Surrogate-model predictions

We ran ML-predicted HSE06 on In on W's site next to P on Se's site in 2H-WSe2 (space group P63/mmc) and found that its complex binding energy for In_W⁻¹ + P_Se⁻¹ -> (In_W–P_Se)⁻² (positive means attraction) is -0.35 eV. We ran ML-predicted HSE06 on the C-C pair (C_O–C_Ge) in alpha-quartz GeO2 (space group P3121, no. 152) and found that its complex binding energy for C_Ge⁰ + C_O⁻² -> (C_Ge–C_O)⁻² (positive means attraction) is 1.2 eV. We ran ML-predicted HSE06 on the Ti-Ge pair (Ti_La–Ge_La) in rhombohedral LaAlO3 (space group R-3c, no. 167) and found that its complex binding energy for Ge_La⁻³ + Ti_La⁻¹ -> (Ge_La–Ti_La)⁻⁴ (positive means attraction) is 0.25 eV. We ran ML-HSE06 on the Se-N pair (Se_Si–N_C) in 4H-SiC and found that its complex binding energy for N_C⁺¹ + Se_Si⁺¹ -> (N_C–Se_Si)⁺² (positive means attraction) is -0.1 eV.